These calculated values have been blurred a little, so none is exact

approximate HSE06 hybrid DFT gives a sulfur–sulfur defect pair (SO–SO) in monoclinic HfO2 in No. 14 (remark: a level of S_O–S_O may be missing) a transition level (+2/0) above Ev of 2.69 eV.